Estimated by a model fitted to DFT

surrogate r²SCAN+rVV10 gives the CuGaSe$_2$(101) [I$\bar{4}$2d]/Na$_2$O(111) [Fm$\bar{3}$m] interface a work of separation W$_{sep}$ of 0.4 J/m². surrogate r²SCAN+rVV10 gives PrCuS2(001) [P21/c] with an Au(110) [Fm-3m] overlayer (remark: this method failed a lab check: work of separation) a work of separation W$_{sep}$ of 1.13 J/m².